Calculated results with some random noise added

{"compound": "4H-SiC", "space_group": "P63mc", "system": "vanadium (V, which isn't a vacancy) on Si's site next to a vacancy of Si", "method": "approximate HSE06", "remark": "vanadium_Si–v_Si(0) can rearrange into a lower defect; vanadium_Si–v_Si can rearrange into a lower defect", "(0/-1) acceptor level above the valence band [eV]": 1.61}
{"compound": "ferroelectric orthorhombic HfO₂", "system": "N_O–Ti_Hf complex", "method": "approximate HSE06", "(+3/+1) transition level above the valence band [eV]": 1.89}
{"compound": "α-quartz SiO₂", "space_group": "#154", "system": "Oᵢ–Oᵢ complex", "method": "approximate HSE06", "remark": "O_i–O_i(-3) is lower with its parts further apart; O_i–O_i(-3) may not be converged", "(-2/-3) triple acceptor level above the valence band [eV]": 7.35}
{"compound": "corundum (Al₂O₃)", "system": "C_Al–Zn_Al complex", "method": "approximate HSE06", "remark": "C_Al–Zn_Al(-3) has rearranged away from the named sites; the host may rearrange around C_Al–Zn_Al(-3)", "(-2/-3) triple acceptor level above the valence band [eV]": 6.08}
{"compound": "B4 ZnO", "system": "Mg_Zn–Sn_Zn complex", "method": "approximate HSE06", "(+2/+1) double donor level above the valence band [eV]": 2.22}
{"compound": "HfZrO4", "space_group": "Pc", "system": "Al on Zr's site next to La on Hf's site, an ordered alloy", "method": "approximate HSE06", "remark": "the host may rearrange around Al_Zr–La_Hf(0)", "(0/-2) transition level above the valence band [eV]": 1.86}
{"compound": "monoclinic ZrO₂", "space_group": "#14", "system": "Nb_Zr–Hᵢ complex", "method": "approximate HSE06", "(+2/+1) double donor level above the valence band [eV]": 3.24}
{"compound": "β-Ga2O3", "space_group": "C2/m", "system": "Ca on Ga's site next to Cl on O's site", "method": "approximate HSE06", "(+1/0) donor level above the valence band [eV]": 0.35}
{"compound": "wurtzite GaN", "system": "B_Ga–Nᵢ complex", "method": "approximate HSE06", "(+1/0) donor level above the valence band [eV]": 1.54}